AlF8MnNi2 [Cm, no. 8] / ML-r²SCAN+U / elastic constant C44: 35 GPa
CoMgPdPt [R3m, no. 160] / ML-r2SCAN / maximum ρλ over the transport axes: 17 ×10⁻¹⁶ Ω m²
AsNaO6U [P-1, no. 2] / ML-DD-r²SCANH with spin-orbit coupling / DD-r²SCANH direct–fundamental gap difference Eg,dir − Eg: 0.01 eV
Zr6Nb2O17 [C2], at 300 K / ML-r2SCAN / coherences' conductivity κC as a percentage of total lattice thermal conductivity: 29